{"formula": "In₂ThI₆", "sg": "P2₁/c", "xc": "ML-r2SCAN+rVV10", "hydrostatic bulk modulus [GPa]": 13}
{"formula": "Sc₃Pt₃Pd₈", "sg": "C2/m", "xc": "ML-r2SCAN meta-GGA", "hydrostatic bulk modulus [GPa]": 170}
{"formula": "CuMg₂GaS₄", "sg": "I4̄2m", "xc": "ML-r2SCAN meta-GGA", "hydrostatic bulk modulus [GPa]": 70}
{"formula": "Sr5Eu10Bi9", "sg": "P63/mcm", "xc": "ML-r2SCAN+rVV10", "hydrostatic bulk modulus [GPa]": 32}
{"formula": "Ca₁₀Yb₂Y₉Mg₃", "sg": "Pmm2", "xc": "ML-r2SCAN meta-GGA", "hydrostatic bulk modulus [GPa]": 26}
{"formula": "CoP₂Ge₄", "sg": "C2/m", "xc": "ML-r2SCAN meta-GGA", "hydrostatic bulk modulus [GPa]": 90}
{"formula": "Y₄Sc₈Cu₃Pd₃", "sg": "Cmmm", "xc": "ML-r2SCAN meta-GGA", "hydrostatic bulk modulus [GPa]": 71}
{"formula": "SrAlS₃", "sg": "P6₃/mmc", "xc": "ML-r2SCAN+U", "hydrostatic bulk modulus [GPa]": 52}
{"formula": "Sr₂Cu₄Ag₆Ir₉", "sg": "P3̄m1", "xc": "ML-r2SCAN+rVV10", "hydrostatic bulk modulus [GPa]": 133}
{"formula": "Zn2Fe3CoAgF17", "sg": "Imma", "xc": "ML-r2SCAN+U+rVV10", "hydrostatic bulk modulus [GPa]": 79}
{"formula": "InHg(BF₄)F₂", "sg": "R3", "xc": "ML-r2SCAN+U+rVV10", "hydrostatic bulk modulus [GPa]": 12}
{"formula": "SrRhAl₄Si₂", "sg": "P4/mmm", "xc": "ML-r2SCAN meta-GGA", "hydrostatic bulk modulus [GPa]": 95}